HfMn2O6Zn (P1) by ML-r²SCAN (remark: without LO-TO splitting) => highest optical phonon frequency at Γ 658 cm^-1